Machine-learning estimates, not calculations

We ran ML-predicted hybrid DFT (HSE06) on an Al substitutional on Si complexed with a Nb substitutional on Si in zircon-type hafnium(IV) silicate (remark: shallow levels aren't counted) and found that its double acceptor level (−1/−2) above Ev is 5.88 eV.
When Nb on Ge's site next to Sb on Ge's site in diamond-cubic Ge (Fd-3m) is calculated with ML-predicted hybrid DFT (HSE06) (remark: shallow levels aren't counted), the transition level (+2/0) above Ev is 0.33 eV.
When an As substitutional on La complexed with an O-site vacancy in hexagonal lanthanum sesquioxide (No. 164) is calculated with surrogate hybrid DFT (HSE06) (remark: shallow levels aren't counted), the transition level (0/−2) above Ev is 3.9 eV.
We ran ML-predicted hybrid DFT (HSE06) on Al on Mo's site next to W on Mo's site in 2H-MoS2 (P63/mmc) (remark: shallow levels aren't counted) and found that its double acceptor level (−1/−2) above Ev is 0.51 eV.
We ran ML-predicted hybrid DFT (HSE06) on a Cl substitutional on Se complexed with a Na interstitial in 2H-tungsten(IV) selenide (No. 194) (remark: shallow levels aren't counted) and found that its donor level (+1/0) above Ev is 1.32 eV.
When a Si-site vacancy complexed with a N interstitial in alpha-quartz silicon(IV) oxide is calculated with estimated hybrid DFT (HSE06) (remark: shallow levels aren't counted), the donor level (+1/0) above Ev is 2.67 eV.
When Fe on Ga's site next to Ti on Ga's site in β-Ga2O3 (C2/m) is calculated with ML-predicted hybrid DFT (HSE06) (remark: shallow levels aren't counted), the double donor level (+2/+1) above Ev is 0.35 eV.
When an As substitutional on O complexed with a Mg substitutional on Sr in tetragonal strontium titanium trioxide (No. 140) is calculated with ML-hybrid DFT (HSE06) (remark: shallow levels aren't counted), the transition level (+1/−1) above Ev is 2.07 eV.
When a Co interstitial complexed with a Mn interstitial in monoclinic hafnium(IV) oxide is calculated with ML-hybrid DFT (HSE06) (remark: shallow levels aren't counted), the triple donor level (+3/+2) above Ev is 2.47 eV.
We ran ML-predicted hybrid DFT (HSE06) on a Zr substitutional on Sn complexed with a Cu interstitial in rutile tin(IV) oxide (remark: shallow levels aren't counted) and found that its triple donor level (+3/+2) above Ev is 0.25 eV.
We ran surrogate hybrid DFT (HSE06) on a C substitutional on Zr complexed with a Hf substitutional on Zr in baddeleyite (zirconium(IV) oxide) (remark: shallow levels aren't counted) and found that its transition level (+3/+1) above Ev is 0.43 eV.
When a Zr substitutional on Ga complexed with a Ga self-interstitial in wurtzite gallium mononitride is calculated with ML-estimated hybrid DFT (HSE06) (remark: shallow levels aren't counted), the donor level (+1/0) above Ev is 2.83 eV.
We ran estimated hybrid DFT (HSE06) on a Fe substitutional on Ga complexed with a Ga-on-As antisite defect in zinc blende gallium monoarsenide (No. 216) (remark: shallow levels aren't counted) and found that its acceptor level (0/−1) above Ev is 0.5 eV.
When a Fe interstitial complexed with a Ni interstitial in α-aluminum(III) oxide is calculated with estimated hybrid DFT (HSE06) (remark: shallow levels aren't counted), the transition level (+6/+5) above Ev is 0.21 eV.
When a Ga substitutional on La complexed with a Mg substitutional on Al in rhombohedral perovskite lanthanum aluminium oxide is calculated with ML-estimated hybrid DFT (HSE06) (remark: shallow levels aren't counted), the transition level (−1/−3) above Ev is 4.74 eV.
When a C substitutional on N complexed with a Li interstitial in zinc blende boron nitride is calculated with ML-hybrid DFT (HSE06) (remark: shallow levels aren't counted), the donor level (+1/0) above Ev is 0.24 eV.